| Compound | Symmetry | Theory | Spin polarization ratio at the Fermi level [%] |
|---|---|---|---|
| IrNiZn | Imm2 | ML-r²SCAN | -20 |